# Machine-learning estimates for materials that may not exist (not first-principles results)

We ran ML-r²SCAN on the (100) surface of HfVTc2 (space group Fm-3m) and found that its surface energy γ is 2.9 J/m2.
When two-layer black phosphorus is calculated with ML-r2SCAN+rVV10 (remark: this method failed a lab check), the interfacial work of separation is 0.37 J/m2.
When a neutral missing sodium atom in Na₂DyBiTe₂Se₂ (space group #107) (Na-rich) is calculated with ML-r²SCAN, the defect formation energy is 2.5 eV.
When a (103) slab of Na₂YSbO (space group #123) is calculated with ML-r²SCAN, the surface energy γ is 0.8 J/m2.
When Cu4CaO5 (space group I4/m) is calculated with ML-r²SCAN, the electronic part of the relative permittivity at the r²SCAN level is 7.0.
When BaEr2NiO5 (space group Pnma) is calculated with ML-r²SCAN, the bulk modulus B is 145 GPa.
We ran ML-HSE06 on a (111) slab of Ba₃Al₄O₉ (space group #2) (from the bulk band edges) and found that its ionization potential (IP) is 5.9 eV.
We ran ML-HSE06 on the (001) surface of NaDyP4O12 (space group C2/c) (from the bulk band edges) (remark: 4f levels left out) and found that its ionization potential (IP) is 9.1 eV.
When the Cl–O antisite pair in Sc(SeO₃)Cl (space group #4) (charge: 0) is calculated with ML-r²SCAN, the close anti-site pair energy is 2.7 eV.
When MgTiMn₂ (space group #187) is calculated with ML-r²SCAN, the ωp is 2.6 eV.
When Pd₈Sb₂As (space group #12) is calculated with ML-r2SCAN, quasi-harmonic to first order, the average linear CTE at 300 K (r2SCAN) is 15 ppm/K.
We ran ML-r2SCAN+rVV10 on amorphous Hf58Mg23Y19 oxynitride with 30% N (remark: a learned potential made the glass) and found that its per-atom formation energy is -3.0 eV per atom.
When MgSn(GaO₃)₂ (space group #148) is calculated with ML-r2SCAN+rVV10, the bulk modulus B is 172 GPa.
We ran ML-r2SCAN+rVV10 on a (021) slab of MgTe₅ (space group #63) and found that its workfunction is 5.1 eV.
We ran ML-HSE06 on the (001) surface of Zn2Si2AsP3 (space group C2) (from the bulk band edges) and found that its ionization potential (IP) is 5.2 eV.
We ran ML-HSE06 on Tl₄ZnCl₆ (space group #128) and found that its optical dielectric constant is 4.2.
When ZrTi2Rh3 (space group P4/mmm) is calculated with ML-PBEsol, the shear modulus μ is 58 GPa.
When NiAgZn₃ (space group #166) is calculated with ML-HSE06, the predicted bandgap is 0.0 eV.
We ran ML-HSE06 on YbRu₂O₆ (space group #162) and found that its predicted bandgap is 0.5 eV.
When the Ni–Sn antisite pair in Sc₂Ni₂Sn (space group #127) (charge: 0) is calculated with ML-r²SCAN, the close anti-site pair energy is 1.7 eV.
We ran ML-r2SCAN with HSE06 band edges on a sodium interstitial in NaSi₅As₂ (space group #12) (remark: further charges may be stable) and found that its (0/+1) level relative to the valence band maximum is 1.1 eV.
When a-Te-Ge-Sb-Se (13 at.% Ge, 11 at.% Sb and 4 at.% Se, balance Te) is calculated with ML-r2SCAN with HSE06's shift (remark: a learned potential made the glass; this method failed a lab check), the predicted Tauc gap is 0.6 eV.
We ran ML-r²SCAN on a (112̄0) slab of zinc zirconate (space group #161) and found that its Cl adsorption energy (r2SCAN) is -0.2 eV.
We ran ML-r2SCAN on a learned potential's paths on B migration by the interstitial mechanism in Ho3ReB7 (space group Cmcm) (path: the easiest) and found that its barrier height for migration is 0.3 eV.
We ran ML-r2SCAN+rVV10 on a-Ge-Ga (29 at.% Ga, balance Ge) (remark: a learned potential made the glass) and found that its modulus of elasticity is 83 GPa.
We ran ML-r2SCAN+U on Ba2AlMoO6 (space group P21/m) and found that its predicted bandgap is 1.2 eV.
When the (0001) surface of Sc2Hf3N4 (space group R-3m) is calculated with ML-RPBE, the E_ads(Cl) from RPBE is -2.9 eV.
When K₂Y₂US₆ (space group #4) is calculated with ML-HSE06, the predicted bandgap is 2.6 eV.
We ran ML-r2SCAN with HSE06 band edges on Fe₃Si deposited on AlGaN₂(0001̄) (remark: this method failed a lab check) and found that its Schottky barrier Φn is 1.5 eV.
When Pb(BO₄)Br (space group #31) is calculated with ML-r2SCAN+rVV10, the bulk modulus B is 50 GPa.
When a (110) slab of magnesium gallium selenide (space group #82) (from the bulk band edges) is calculated with ML-r²SCAN, the ionization potential (IP) is 6.7 eV.
When a (001) slab of Na₂SeO₄·H₂O (space group #4) (from the bulk band edges) is calculated with ML-HSE06, the ionization potential (IP) is 8.1 eV.